These calculated values have been blurred a little, so none is exact.

The solute-vacancy binding energy (positive if they attract) for vacancy-assisted diffusion of substitutional manganese on nickel sites in nickel (#225, fcc), according to approximate DFT-r2SCAN, is 0.0 eV.
The solute-vacancy binding energy (positive if they attract) obtained with approximate DFT-r2SCAN for Au migration by the vacancy mechanism in Rh (Fm-3m, fcc, on Rh's site, paired with a vacancy of Rh) is 0.25 eV.
For Cu migration by the vacancy mechanism in Ag (Fm-3m, fcc, on Ag's site, paired with a vacancy of Ag), we find the approximate DFT-r2SCAN solute-vacancy binding energy (positive if they attract) to be -0.02 eV.
Next is vacancy-assisted diffusion of substitutional platinum on molybdenum sites in molybdenum (#229, bcc), where approximate DFT-r2SCAN puts the solute-vacancy binding energy (positive if they attract) at about 0.6 eV.
The entry for vacancy-assisted diffusion of substitutional niobium on platinum sites in platinum (#225, fcc) (remark: The lowest form has the vacancy as far from the guest as the definition allows, so they may repel, and be kept together only by the definition) records the approximate DFT-r2SCAN solute-vacancy binding energy (positive if they attract) as 0.04 eV.
As for vacancy-assisted diffusion of substitutional gold on iridium sites in iridium (#225, fcc), the solute-vacancy binding energy (positive if they attract) with approximate DFT-r2SCAN comes out at 0.35 eV.
For reference, the approximate DFT-r2SCAN solute-vacancy binding energy (positive if they attract) for vacancy-assisted diffusion of substitutional palladium on silver sites in elemental silver (#225, fcc) is -0.02 eV.
With approximate DFT-r2SCAN, the solute-vacancy binding energy (positive if they attract) for vacancy-assisted diffusion of substitutional palladium on silver sites in elemental silver (#225, fcc) is 0.0 eV.
The entry for vacancy-assisted diffusion of substitutional copper on molybdenum sites in molybdenum (#229, bcc) records the approximate DFT-r2SCAN solute-vacancy binding energy (positive if they attract) as 0.1 eV.
Using approximate DFT-r2SCAN, we find that the solute-vacancy binding energy (positive if they attract) for In migration by the vacancy mechanism in Al (Fm-3m, fcc, on Al's site, paired with a vacancy of Al) is about 0.3 eV.
Estimated solute-vacancy binding energy (positive if they attract) for vacancy-assisted diffusion of substitutional vanadium on platinum sites in platinum (#225, fcc) (remark: In r2SCAN the guest polarises the host, so that the supercell has 14 Bohr magnetons at the lowest form, and 4 at the saddle) (approximate DFT-r2SCAN): about 0.1 eV.
Evaluating the solute-vacancy binding energy (positive if they attract) for Si migration by the vacancy mechanism in Pt (Fm-3m, fcc, on Pt's site, paired with a vacancy of Pt) (remark: The final single points moved r2SCAN's barrier by -0.10 eV, so it depends on the k-points, or on which electronic state a run finds) with approximate DFT-r2SCAN gives 0.19 eV.
Our approximate DFT-r2SCAN estimate of the solute-vacancy binding energy (positive if they attract) for vacancy-assisted diffusion of substitutional ruthenium on silver sites in elemental silver (#225, fcc) is -0.01 eV.
For a system consisting of vacancy-assisted diffusion of substitutional zinc on silver sites in elemental silver (#225, fcc), the approximate DFT-r2SCAN solute-vacancy binding energy (positive if they attract) is about 0.05 eV.
Approximate DFT-r2SCAN solute-vacancy binding energy (positive if they attract) for Au migration by the vacancy mechanism in Al (Fm-3m, fcc, on Al's site, paired with a vacancy of Al): about 0.2 eV.
For vacancy-assisted diffusion of substitutional cobalt on gold sites in gold (#225, fcc), approximate DFT-r2SCAN gives the solute-vacancy binding energy (positive if they attract) as about 0.09 eV.
Applied to Al migration by the vacancy mechanism in W (Im-3m, bcc, on W's site, paired with a vacancy of W), approximate DFT-r2SCAN gives the solute-vacancy binding energy (positive if they attract) as 0.3 eV.
